Rough figures, taken from calculations and perturbed at random.

The activation energy of the diffusion coefficient for migration of the Cr_Al–V_Al pair in fcc Al (No. 225) (remark: The lowest form has the vacancy as far from the guest as the definition allows, so they may repel, and be kept together only by the definition), according to approximate r²SCAN, is 2.0 eV.
Based on approximate r²SCAN, the max. ETS over solute jumps for S migration by the vacancy mechanism in ZrSiO4 (I41/amd, zircon-type, on O's site, paired with a vacancy of O, charge 0) (remark: At the highest saddle the closed shell isn't the lowest electronic state) is estimated at 3.7 eV.
Approximate HSE | a complex of a La substitutional on Hf and a Sn substitutional on Hf (La_Hf–Sn_Hf) in monoclinic HfO2 | trap depth Ec − Et (-/0) | about 4.73 eV
Here the conduction band offset Ec(WSeTe) − Ec(Mo0.5W0.5Se2) for the 2D heterostructure WSeTe/Mo0.5W0.5Se2 is given by approximate r²SCAN+rVV10 with HSE06 band edges as 0.48 eV.
Approximate r²SCAN predicts the relative solute energy in bulk Si0.5Ge0.5 (solute in bulk Si taken as zero) for an interfacial Sb_Ge or Sb_Si defect in the Si0.5Ge0.5/Si(111) heterostructure (at a coverage of 1.95 × 10¹⁴ atoms cm⁻²) (remark: the alloy is an ordered stand-in) to be about 0.1 eV.
The approximate r²SCAN functional places the relative solute energy in bulk Si0.75Ge0.25 (solute in bulk Si taken as zero) for the oxygen interstitial defect at the interface formed by Si0.75Ge0.25 on the (001) face of silicon (at a coverage of 1.69 × 10¹⁴ atoms cm⁻²) (remark: the alloy is an ordered stand-in; a nearly equal site gives another shift) at -0.04 eV.
The predicted solute segregation energy at the strongest trapping site for Pb solute in W at 650 K, using approximate r²SCAN, is -2.4 eV.
The Schottky barrier Φn that approximate r²SCAN with HSE06 band edges assigns to PtSn4 on β-Ga2O3(001) (remark: this method failed its lab check) is 1.2 eV.
Modelling a complex of a F substitutional on O and a P substitutional on Si (F_O–P_Si) in zircon (ZrSiO4) with approximate r²SCAN, one finds that the E_rel (lowest found at r = 3.32 Å, q = +2, zero at the nearest pair) is about -0.87 eV.
Here the activation energy of the diffusion coefficient for migration of the Si_Nb–V_Nb pair in bcc Nb (No. 229) is given by approximate r²SCAN as 3.38 eV.
If you need the valence band offset Ev(InGaSb2) − Ev(CuGaS2) for a film of tetragonal InGaSb2 (100) [zincblende (110)] on tetragonal CuGaS2 (110), approximate r²SCAN+rVV10 with HSE06 band edges gives 0.8 eV.
The approximate r²SCAN unrelaxed work of separation for a crystalline Mo3Zn/Al2O3 gate stack (remark: a learned potential made the glass) is about 2.0 J m⁻².
We report the approximate r²SCAN unrelaxed work of separation for an Al3Y/HfO2 gate stack (remark: a learned potential made the glass) as 2.03 J m⁻².
Within approximate r²SCAN, the upper bound to the energy barrier for migration in three dimensions for migration of the Sc_Ti–V_Ti pair in anatase TiO2 (No. 141, net charge -5) (remark: The guest and the vacancy have formal charges of one sign, so they may repel, and be kept together only by the definition) comes to about 2.4 eV.
For a system consisting of Hg0.1875Cd0.8125S0.875Se0.125/Hg0.6875Zn0.3125S0.4375Se0.5625 on InP(001), the approximate HSE06 with spin–orbit coupling conduction band offset Ec(Hg0.6875Zn0.3125S0.4375Se0.5625) − Ec(Hg0.1875Cd0.8125S0.875Se0.125) is -0.53 eV.
In approximate dielectric-dependent hybrid with spin–orbit coupling, the valence band offset Ev(LaGa0.75In0.25O3) − Ev(K0.5Ag0.5NbO3) associated with LaGa0.75In0.25O3/K0.5Ag0.5NbO3 on K0.5Ag0.5NbO3(001) is about -0.51 eV.
As for a complex of a Si substitutional on Zr and the O vacancy (Si_Zr–V_O) in m-ZrO2, the trap level Et − Ev (0/2+) with approximate r²SCAN comes out at 3.15 eV.
